I4/mmm In(101) on Fm-3m CaTe(100), fit 2; ML-r2SCAN+rVV10 (remark: this method failed a lab check); interfacial work of separation: 0.48 J/m²
hexagonal MoSe$_{2}$ (0001) on monoclinic ScAl$_{3}$N$_{4}$ (010) [wurtzite (11-20)]; ML-r2SCAN+rVV10 (remark: this method failed a lab check); interfacial work of separation: 0.44 J/m²
Fm-3m KH(100) on Pm-3m KZnF3(110); ML-r2SCAN+rVV10 (remark: this method failed a lab check); interfacial work of separation: 0.36 J/m²
tetragonal MgF$_{2}$ (100) on cubic FeNi$_{3}$ (100); ML-r2SCAN+rVV10 (remark: this method failed a lab check); interfacial work of separation: 0.84 J/m²
hexagonal NbB$_{2}$ (10-11) on SrAgAs (0001) [P-62m], lattice match 2; ML-r2SCAN+rVV10 (remark: this method failed a lab check); interfacial work of separation: 1.18 J/m²
orthorhombic FeAl$_{3}$Si$_{2}$ (001) on orthorhombic CaMnO$_{3}$ (010); ML-r2SCAN+rVV10 (remark: this method failed a lab check); interfacial work of separation: 5.34 J/m²
tetragonal InGaP$_{2}$ (100) [zincblende (110)] on zinc-blende ZnTe (110); ML-r2SCAN+rVV10 (remark: this method failed a lab check); interfacial work of separation: 1.03 J/m²
tetragonal Cu$_{2}$ZnSiTe$_{4}$ (110) on orthorhombic SiS$_{2}$ (010); ML-r2SCAN+rVV10 (remark: this method failed a lab check); interfacial work of separation: 0.15 J/m²
cubic LaSe (100) on orthorhombic InGaN$_{2}$ (100) [wurtzite (11-20)]; ML-r2SCAN+rVV10 (remark: this method failed a lab check); interfacial work of separation: 1.83 J/m²
orthorhombic LaFeO$_{3}$ (100) on orthorhombic Ta$_{3}$N$_{5}$ (110); ML-r2SCAN+rVV10 (remark: this method failed a lab check); interfacial work of separation: 1.85 J/m²
rhombohedral ZnSnF$_{6}$ (01-12) on cementite-type Cr$_{3}$C (010); ML-r2SCAN+rVV10 (remark: this method failed a lab check); interfacial work of separation: 2.89 J/m²
trigonal BaMg$_{2}$P$_{2}$ (0001) on tetragonal BaNb$_{4}$O$_{6}$ (001); ML-r2SCAN+rVV10 (remark: this method failed a lab check); interfacial work of separation: 1.38 J/m²